In addition, the ML-estimated band gap of the cesium tin bromide Cs₄SnBr₆ is 3.7 electron volts.